Crystal, Space group, System, Theory, Remark, Result
La2Pd4Ga3Ba, P-4m2, -, ML-r2SCAN, -, plasma frequency ωp 3.55 eV
MgSn2Sb2, C2/m, -, ML-r2SCAN+rVV10, -, bulk elastic modulus 42.4 GPa
CdInPSe, R3m, -, ML-r2SCAN, -, r2SCAN-calculated ε_inf 8.3
LiPb(11-20) (R-3m)/Ta2O5(100) (C2/c), -, -, ML-r2SCAN+rVV10 with HSE06 band edges, this method failed a lab check, φBn 0.24 eV
amorphous magnesium silicon strontium oxynitride (Mg0.49Si0.31Sr0.2O0.937N0.249), -, -, ML-HSE06, a learned potential made the glass, estimated energy gap including band tails 3.80 eV
SrAlF5 (strontium aluminum fluoride), P212121, -, ML-PBE0, without LO-TO splitting, highest-frequency Γ mode without LO–TO splitting 704 cm⁻¹
GeTi2O6, C2/c, Ni-for-Ti substitution (Ni(Ti)), "an ML model of the study of a defect (r2SCAN, against HSE06's band edges)", further charges may be stable, "defect formation energy E_f (EF at midgap, most favorable chemical potentials) 1.71 eV"
Ti2WB5, Cmcm, -, ML-r2SCAN, -, plasma frequency ωp 4.25 eV
Sc2InN, P63/mmc, -, ML-r2SCAN, -, resistivity ρ at 300 K 21.1 μΩ-cm
Mo2N contact on GaP(110), -, -, ML-r2SCAN with HSE06 band edges, this method failed a lab check, φBn 1.20 eV
CsNaTlP, R3m, -, ML-r2SCAN+rVV10, -, hole effective mass 1.26 m_0
Ge4MoAs8Se12S, P3m1, -, ML-r2SCAN+rVV10, -, shear elastic modulus 19.4 GPa